Approximate values: calculated results with some random noise added.

At the approximate HSE06 hybrid DFT level, the association energy (energy cost of separating the pair) for Fermi level at the conduction band minimum for a titanium–carbon defect pair (Ti_Al–C_N) in w-aluminum nitride is about -0.4 eV.
The approximate HSE06 hybrid DFT number for the ΔE_seg (Si0.75Ge0.25 bulk → interface) of a substitutional C impurity (Ge or Si site) at the Si0.75Ge0.25-on-Si(110) interface (incorporated dose: 1.19x10^14 at/cm2) (remark: the alloy is an ordered stand-in) is about -0.1 eV.
With approximate r2SCAN meta-GGA, the segregation energy at the most favorable site for Hf in Pd at 900 K is about -0.1 eV.
With the approximate r²SCAN with HSE06 band edges functional, the electron Schottky barrier for the AuGa2/4H-SiC (0001) interface (remark: this method failed its lab check) works out to 1.22 eV.
The ΔE_seg (Si0.5Ge0.5 bulk → interface) obtained with approximate r2SCAN meta-GGA for In in place of Ge or Si at the interface of Si0.5Ge0.5 on Si(110) (1.19×10¹⁴ per cm²) (remark: the alloy is an ordered stand-in) is about 0.0 eV.
Q: What is the approximate r2SCAN meta-GGA work of separation with slabs frozen at the interface geometry for a largely disordered aluminum gate electrode on amorphous hafnium oxide, with 7 interfacial O atoms per nm² (remark: a learned potential made the glass)? A: 3.62 J m-2.
Estimated migration barrier within the (0 0 1) plane for Cl migration by the interstitial mechanism in TiO2 (I41/amd, anatase, charge -1) (approximate r2SCAN meta-GGA): 0.36 eV.
At the approximate r2SCAN meta-GGA level, the ΔE_seg (GaAs bulk → interface) for Al0.25Ga0.75As on (001) GaAs with O substitution for As at the interface (incorporated dose: 1.56x10^14 at/cm2) is -0.52 eV.
Question: For Ni migration by the vacancy mechanism in Cu (Fm-3m, fcc, on Cu's site, paired with a vacancy of Cu), what is the migration energy (Em) for three-dimensional transport in approximate r2SCAN meta-GGA? Answer: 1.31 eV.
The entry for an yttrium–nitrogen defect pair (Y_Zr–N_O) in monoclinic zirconia (P21/c, no. 14) records the approximate PBE0 association energy (energy cost of separating the pair) for N_O^+2 + Y_Zr^-1 ⇌ (N_O–Y_Zr)^+1 as about 0.1 eV.
In the case of Mg on Ga's site next to N on P's site in zinc-blende GaP (F-43m), the E_rel (lowest found at r = 4.52 Å, q = -1, zero at the nearest pair) from approximate r2SCAN meta-GGA is about 0.95 eV.
Note that the approximate HSE06 hybrid DFT segregation energy from bulk Si for an interstitial fluorine impurity at the film-substrate interface of Si0.75Ge0.25 on Si(001) (incorporated dose: 1.69x10^14 at/cm2) (remark: the alloy is an ordered stand-in) is about -0.10 eV.
For reference, the approximate HSE06 hybrid DFT association energy (energy cost of separating the pair) for neutral pair from neutral constituents for a chlorine–chlorine defect pair (Cl_S–Cl_S) in cubic zinc sulfide (remark: the host may rearrange around Cl_S–Cl_S(0)) is about 0.89 eV.
We report the approximate HSE06 hybrid DFT valence band offset ΔEv (positive if lower in GaAs) for the interface of AlAs on GaAs(001) as -0.3 eV.
Here the E(0/−1) - E_VBM for a tungsten–scandium defect pair (W_Hf–Sc_Hf) in monoclinic hafnium oxide (P21/c, no. 14) is given by approximate r2SCAN meta-GGA as about 2.9 eV.
Estimated association energy (energy cost of separating the pair) for Ti_Hf^-2 + Y_Hf^-1 ⇌ (Ti_Hf–Y_Hf)^-3 for Ti on Hf's site next to Y on Hf's site in monoclinic HfO2 (P21/c) (approximate PBE0): about -0.38 eV.
For helium hopping between interstitial positions in hexagonal lanthanum oxide (neutral charge state) (remark: The lowest form's or the saddle's largest moves, in the smaller cell and then in HSE06, add up to over 0.8 Å, so HSE06's value is less sure), approximate r2SCAN meta-GGA gives the three-dimensional diffusion barrier (upper limit) as 2.0 eV.
Result for a nitrogen–fluorine defect pair (N_O–F_O) in magnesium oxide (Fm-3m, no. 225), approximate r2SCAN meta-GGA level, association energy (energy cost of separating the pair) for F_O^+1 + N_O^0 ⇌ (F_O–N_O)^+1: about 0.4 eV.
